Surrogate-model predictions

* rutile SnO2, Ca_Sn substitution next to Ta on the Sn site: ML-estimated HSE06 binding energy, neutral complex from neutral partners 2.95 eV
* germanium, Pt on Ge's site next to interstitial F: surrogate HSE06 (remark: shallow levels aren't counted) ε(0/-1) referenced to the valence band edge 0.18 eV
* monoclinic ZrO2 [P21/c], F atom occupying an O site next to a Li_i interstitial: ML-predicted HSE06 binding energy of the neutral pair 0.37 eV
* bulk hexagonal BN, Be substituting for B with a single O interstitial as its nearest neighbour: ML-predicted HSE06 pair binding energy at total charge -3 -0.87 eV
* MgO [Fm-3m], tin atom occupying a magnesium site beside boron replacing a magnesium atom: ML-predicted HSE06 (remark: shallow levels aren't counted) -1/-2 level, VBM-referenced 6.29 eV
* baddeleyite-type HfO2, Al on Hf's site next to Mo on Hf's site: ML-estimated HSE06 binding energy (attraction positive) for Al_Hf(-1) + Mo_Hf(+2) → Al_Hf–Mo_Hf(+1) 0.76 eV
* bixbyite Sc2O3, nearest-neighbour pair of the F interstitial and substitutional Mg on the Sc site: ML-HSE06 binding energy in the neutral charge state 1.2 eV
* zinc-blende InP [F-43m], Cl on the P site beside As replacing a P atom: surrogate HSE06 pair binding energy for a Fermi level at mid-gap 0 eV
* AlAs, 0 state of Zn on interstitial sites, zinc-blende: estimated r2SCAN rate-limiting migration barrier 0.76 eV
* zircon, ZrSiO4, nearest-neighbour pair of one Sr atom in place of a host Si atom and one W atom in place of a host Zr atom: ML-predicted HSE06 neutral complex dissociation energy 4.98 eV
* wurtzite GaN, As on the Ga sublattice immediately neighbouring Li at a site normally held by Ga: surrogate HSE06 binding energy for As_Ga(+2) + Li_Ga(-2) → As_Ga–Li_Ga(0) 2.11 eV
* zinc-blende GaAs, nearest-neighbor pair of a lanthanum atom occupying a gallium site and a gallium atom occupying an arsenic site: ML-estimated HSE06 fixed-charge binding energy for Ga_As(0) + La_Ga(0) → Ga_As–La_Ga(0) 0.45 eV
* zinc oxide, complex of tin incorporated on the zinc sublattice and interstitial vanadium: estimated DFT-HSE06 (remark: shallow levels aren't counted) transition level above valence band (+2/+1) 1.86 eV
* C [Fd-3m], migration of interstitial Mo, diamond-cubic, charge +1: estimated r2SCAN activation energy for migration 2.74 eV
* Ag [Fm-3m], Au_Ag–V_Ag pair, fcc: ML-predicted r2SCAN migration enthalpy 0.83 eV
* silicon, Ru on Si's site next to interstitial Cl: ML-HSE06 pair binding energy (Ru_Si(0) + Cl_i(+1) → Ru_Si–Cl_i(+1)) 1.09 eV
* cubic ZnSe, complex of substitutional gallium on the zinc sublattice and an extra, interstitial sodium atom: ML-HSE06 charge-conserving binding energy for Ga_Zn(+1) + Na_i(+1) → Ga_Zn–Na_i(+2) -0.33 eV
* HfZrO4 [Pc], nearest-neighbour configuration of the O vacancy and substitutional W on the Zr site, an ordered alloy: surrogate HSE06 (remark: shallow levels aren't counted) +4/+3 level below the conduction band minimum 2.67 eV
* SiC [P63mc], -1 state of Bi_C with a neighbouring V_C, 4H: ML-predicted HSE06 long-range migration barrier 4.79 eV
* α-Al2O3 [R-3c], N on O's site next to interstitial vanadium (V, which isn't a vacancy): surrogate HSE06 hybrid DFT (remark: shallow levels aren't counted) transition level below conduction band (+2/+1) 4.99 eV
* bixbyite In2O3 [Ia-3], Be_In substitutional defect adjacent to substitutional Fe on the In site: surrogate HSE06 energy gain upon Be_In(+1) + Fe_In(+1) → Be_In–Fe_In(+2) 0.22 eV
* CoSi2 [Fm-3m], Mg migration by the vacancy mechanism, fluorite-type, on Si's site, paired with a vacancy of Si: ML-predicted r2SCAN rate-limiting migration barrier 2.02 eV
* zircon-type HfSiO4, one Sn atom in place of a host Hf atom immediately neighbouring an empty Hf lattice site: ML-HSE06 binding energy of the pair in charge state -4 0.07 eV
* wurtzite AlN, Cr on interstitial sites [+1]: estimated r2SCAN migration barrier 2.16 eV